ML-r2SCAN+rVV10 gives monoclinic C2H6SeSCl2 (P2_1) a hole effective mass along the c axis of 2.43 m₀. ML-r2SCAN+rVV10 gives Rb2ZrAs2O6 (P-3) a hole effective mass along the c axis of 4.8 m₀. ML-r2SCAN predicts that trigonal Ni2Sr3CaMg2Si4O16 (P3m1) has a hole effective mass along the c axis of 7.0 m₀. ML-r2SCAN+rVV10 predicts that Hg3MgS4 (I-42m) has a hole effective mass along the c axis of 0.94 m₀. ML-r2SCAN+rVV10 predicts that trigonal NdPtI (P-3m1) has a hole effective mass along the c axis of 1.88 m₀. ML-r2SCAN gives trigonal FePO3 (P-31m) a hole effective mass along the c axis of 13.4 m₀. ML-r2SCAN+U predicts that Ba2FeInS5 (Cmc21) has a hole effective mass along the c axis of 3.8 m₀. ML-r2SCAN predicts that TmCuB5Te4O6 (Cmc21) has a hole effective mass along the c axis of 1.53 m₀. ML-r2SCAN+rVV10 predicts that CuCa2InTe4 (I-42m) has a hole effective mass along the c axis of 1.00 m₀. ML-r2SCAN+rVV10 gives orthorhombic Ca2ZnSb2 (Cmc2_1) a hole effective mass along the c axis of 0.35 m₀. ML-r2SCAN+rVV10 gives TlSiAsO6 (P312) a hole effective mass along the c axis of 2.14 m₀. ML-r2SCAN gives trigonal BiTeSbO6 (P-31c) a hole effective mass along the c axis of 0.78 m₀. ML-r2SCAN gives tetragonal Gd3CuPtCS9 (P-4) a hole effective mass along the c axis of 4.9 m₀. ML-r2SCAN gives orthorhombic RbLi2RhO2 (Pnnm) a hole effective mass along the c axis of 5.8 m₀. ML-r2SCAN+rVV10 predicts that rhombohedral TlFrBrCl (R3m) has a hole effective mass along the c axis of 1.95 m₀. ML-r2SCAN gives tetragonal Mg6Sn2PbO12 (P-42c) a hole effective mass along the c axis of 5.4 m₀.